| Compound | Method | Remark | Result |
|---|---|---|---|
| interface of InxAl1−xP (x = 0.5) with In0.375Ga0.625P0.9375Sb0.0625, coherently strained to (001)-oriented GaAs | ML-HSE06 with spin–orbit coupling | this method failed a lab check | VBO (In0.5Al0.5P relative to In0.375Ga0.625P0.9375Sb0.0625) -0.50 eV |
| interface of ZnTe with In0.9375Al0.0625As0.6875P0.3125, coherently strained to (001)-oriented InSb | ML-HSE06 with spin–orbit coupling | this method failed a lab check | VBO (ZnTe relative to In0.9375Al0.0625As0.6875P0.3125) -0.12 eV |
| interface of MgS with In0.6875Ga0.3125P0.5Sb0.5, coherently strained to (001)-oriented Al0.9375Ga0.0625Sb | ML-HSE06 with spin–orbit coupling | this method failed a lab check | VBO (MgS relative to In0.6875Ga0.3125P0.5Sb0.5) -2.10 eV |
| interface of InxAl1−xN (x = 0.25) with AlN, coherently strained to (0001)-oriented In0.125Ga0.875N | ML-HSE06 with spin–orbit coupling | this method failed a lab check | VBO (In0.25Al0.75N relative to AlN) 0.16 eV |
| In0.3125Al0.6875P/Si0.875Sn0.125 on Si0.75Ge0.25(001) | ML-HSE06 with spin–orbit coupling | this method failed a lab check | VBO (In0.3125Al0.6875P relative to Si0.875Sn0.125) -0.87 eV |
| interface of GaAs1−xSbx (x = 0.8125) with Cd0.3125Mg0.6875S0.0625Se0.9375, coherently strained to (001)-oriented InP | ML-HSE06 with spin–orbit coupling | this method failed a lab check | VBO (GaAs0.1875Sb0.8125 relative to Cd0.3125Mg0.6875S0.0625Se0.9375) 2.13 eV |
| interface of Al0.75Ga0.25As0.5P0.5 with GaAs1−xPx (x = 0.3125), coherently strained to (001)-oriented GaAs | ML-HSE06 with spin–orbit coupling | this method failed a lab check | VBO (Al0.75Ga0.25As0.5P0.5 relative to GaAs0.6875P0.3125) -0.51 eV |
| In0.1875Al0.125Ga0.6875As0.625P0.375/Al0.4375Ga0.5625As on GaAs0.4375P0.5625(001) | ML-HSE06 with spin–orbit coupling | this method failed a lab check | VBO (In0.1875Al0.125Ga0.6875As0.625P0.375 relative to Al0.4375Ga0.5625As) 0.04 eV |
| interface of GaAs with In0.0625Ga0.9375As0.375Sb0.625, coherently strained to (001)-oriented InP | ML-HSE06 with spin–orbit coupling | this method failed a lab check | VBO (GaAs relative to In0.0625Ga0.9375As0.375Sb0.625) -0.37 eV |
| In0.8125Ga0.1875As/Zn0.4375Cd0.3125Mg0.25S0.1875Se0.8125 on Zn0.625Cd0.375Se(001) | ML-HSE06 with spin–orbit coupling | this method failed a lab check | VBO (In0.8125Ga0.1875As relative to Zn0.4375Cd0.3125Mg0.25S0.1875Se0.8125) 1.27 eV |
| interface of AlxGa1−xAs (x = 0.4375) with InP, coherently strained to (001)-oriented InP | ML-HSE06 with spin–orbit coupling | this method failed a lab check | VBO (Al0.4375Ga0.5625As relative to InP) 0.38 eV |
| interface of ZnS1−xSex (x = 0.875) with GaAs1−xPx (x = 0.1875), coherently strained to (001)-oriented GaAs | ML-HSE06 with spin–orbit coupling | this method failed a lab check | VBO (ZnS0.125Se0.875 relative to GaAs0.8125P0.1875) -0.88 eV |
| GaAs0.75Sb0.25/GaAs on InP(001) | ML-HSE06 with spin–orbit coupling | this method failed a lab check | VBO (GaAs0.75Sb0.25 relative to GaAs) 0.14 eV |
| interface of AlxGa1−xAs (x = 0.5625) with Ge, coherently strained to (001)-oriented In0.25Ga0.75As | ML-HSE06 with spin–orbit coupling | this method failed a lab check | VBO (Al0.5625Ga0.4375As relative to Ge) -0.90 eV |
| interface of GaP with AlxGa1−xAs (x = 0.5625), coherently strained to (001)-oriented GaP | ML-HSE06 with spin–orbit coupling | this method failed a lab check | VBO (GaP relative to Al0.5625Ga0.4375As) -0.38 eV |
| Zn0.9375Mg0.0625Se/Al0.375Ga0.625As on GaP(001) | ML-HSE06 with spin–orbit coupling | this method failed a lab check | VBO (Zn0.9375Mg0.0625Se relative to Al0.375Ga0.625As) -0.82 eV |
| interface of Al0.75Ga0.25As0.8125P0.1875 with GaAs1−xSbx (x = 0.1875), coherently strained to (001)-oriented GaAs | ML-HSE06 with spin–orbit coupling | this method failed a lab check | VBO (Al0.75Ga0.25As0.8125P0.1875 relative to GaAs0.8125Sb0.1875) -0.82 eV |
| interface of GaAs1−xPx (x = 0.875) with InxAl1−xP (x = 0.5625), coherently strained to (110)-oriented Ge | ML-HSE06 with spin–orbit coupling | this method failed a lab check | VBO (GaAs0.125P0.875 relative to In0.5625Al0.4375P) 0.37 eV |
| interface of AlAs1−xPx (x = 0.25) with In0.375Ga0.625As0.25P0.75, coherently strained to (001)-oriented GaAs | ML-HSE06 with spin–orbit coupling | this method failed a lab check | VBO (AlAs0.75P0.25 relative to In0.375Ga0.625As0.25P0.75) -0.34 eV |
| interface of Si1−xGex (x = 0.59375) with Si0.0625Ge0.84375Sn0.09375, coherently strained to (001)-oriented Ge | ML-HSE06 with spin–orbit coupling | this method failed a lab check | VBO (Si0.40625Ge0.59375 relative to Si0.0625Ge0.84375Sn0.09375) -0.38 eV |
| interface of ZnxCd1−xSe (x = 0.375) with ZnxMg1−xS (x = 0.1875), coherently strained to (001)-oriented Si0.25Ge0.75 | ML-HSE06 with spin–orbit coupling | this method failed a lab check | VBO (Zn0.375Cd0.625Se relative to Zn0.1875Mg0.8125S) 1.51 eV |
| interface of In0.125Al0.8125Ga0.0625N with AlN, coherently strained to (0001)-oriented ZnO | ML-HSE06 with spin–orbit coupling | this method failed a lab check | VBO (In0.125Al0.8125Ga0.0625N relative to AlN) 0.04 eV |
| AlAs/GaP0.5Sb0.5 on Si0.25Ge0.75(001) | ML-HSE06 with spin–orbit coupling | this method failed a lab check | VBO (AlAs relative to GaP0.5Sb0.5) -1.02 eV |
| interface of Si1−xGex (x = 0.90625) with Si1−xGex (x = 0.28125), coherently strained to (001)-oriented Si0.75Ge0.25 | ML-HSE06 with spin–orbit coupling | this method failed a lab check | VBO (Si0.09375Ge0.90625 relative to Si0.71875Ge0.28125) 0.66 eV |
| interface of GaSb with In0.25Al0.5625Ga0.1875As0.25Sb0.75, coherently strained to (001)-oriented In0.25Al0.75Sb | ML-HSE06 with spin–orbit coupling | this method failed a lab check | VBO (GaSb relative to In0.25Al0.5625Ga0.1875As0.25Sb0.75) 0.35 eV |
| interface of InxGa1−xP (x = 0.4375) with Ga0.25Al0.75As0.5Sb0.5, coherently strained to (110)-oriented GaAs | ML-HSE06 with spin–orbit coupling | this method failed a lab check | VBO (In0.4375Ga0.5625P relative to Ga0.25Al0.75As0.5Sb0.5) -0.82 eV |
| interface of AlxGa1−xAs (x = 0.0625) with Al0.375Ga0.625As0.875P0.125, coherently strained to (001)-oriented Si0.1875Ge0.8125 | ML-HSE06 with spin–orbit coupling | this method failed a lab check | VBO (Al0.0625Ga0.9375As relative to Al0.375Ga0.625As0.875P0.125) 0.23 eV |
| interface of AlAs0.1875P0.625Sb0.1875 with Al0.375Ga0.625As0.9375Sb0.0625, coherently strained to (001)-oriented GaAs | ML-HSE06 with spin–orbit coupling | this method failed a lab check | VBO (AlAs0.1875P0.625Sb0.1875 relative to Al0.375Ga0.625As0.9375Sb0.0625) -0.35 eV |
| interface of InAs1−xSbx (x = 0.125) with GaAs1−xPx (x = 0.125), coherently strained to (001)-oriented AlAs | ML-HSE06 with spin–orbit coupling | this method failed a lab check | VBO (InAs0.875Sb0.125 relative to GaAs0.875P0.125) 0.56 eV |
| Hg0.375Zn0.625S0.625Se0.375/In0.375Ga0.625As0.875Sb0.125 on InP(001) | ML-HSE06 with spin–orbit coupling | this method failed a lab check | VBO (Hg0.375Zn0.625S0.625Se0.375 relative to In0.375Ga0.625As0.875Sb0.125) -0.83 eV |
| interface of InxAl1−xP (x = 0.375) with InxGa1−xP (x = 0.75), coherently strained to (001)-oriented GaAs | ML-HSE06 with spin–orbit coupling | this method failed a lab check | VBO (In0.375Al0.625P relative to In0.75Ga0.25P) -0.40 eV |
| interface of AlxGa1−xAs (x = 0.8125) with InxAl1−xP (x = 0.75), coherently strained to (001)-oriented GaAs | ML-HSE06 with spin–orbit coupling | this method failed a lab check | VBO (Al0.8125Ga0.1875As relative to In0.75Al0.25P) 0.08 eV |